Estimated by a model fitted to DFT

[estimated HSE06] HfZrO4 [Pc], P-on-Hf substitution and one Ta atom in place of a host Hf atom on neighbouring sites, an ordered alloy: pair binding energy (P_Hf(-1) + Ta_Hf(-1) → P_Hf–Ta_Hf(-2)) = 0.5 eV
[ML-HSE06] 4H-SiC, complex of one Cr atom in an interstitial position and the Ti_Si substitutional defect at nearest-neighbour separation (remark: shallow levels aren't counted): transition level above valence band (+1/0) = 2.04 eV
[ML-predicted HSE06] rhombohedral YOF, As(Y) diffusing via V(Y) with charge -1: migration barrier = 3.29 eV
[ML-estimated HSE06] zinc-blende ZnS, nearest-neighbour configuration of Ca occupying one Zn site and N at a site normally held by S: binding energy of the pair in charge state -1 = 0.36 eV
[ML-r2SCAN] NiSi, Si-site Li with an adjacent Si vacancy, orthorhombic: migration barrier = 1.67 eV
[ML-estimated HSE06] InGaZnO4 [P2/m], nearest-neighbour configuration of Y occupying one Ga site and the Al_Ga substitutional defect, an ordered alloy (remark: shallow levels aren't counted): +1/0 charge-state transition energy above the VBM = 0.11 eV
[ML-estimated HSE06] HfO2 [Pca21], interstitial H neighboring interstitial vanadium: binding energy (positive if they attract) (H_i(+1) + vanadium_i(+1) → H_i–vanadium_i(+2)) = -0.01 eV
[estimated r2SCAN] GaSb [F-43m], Mo migration by the vacancy mechanism, zinc-blende, on Ga's site, paired with a vacancy of Ga, charge 0: rate-limiting migration barrier = 1.7 eV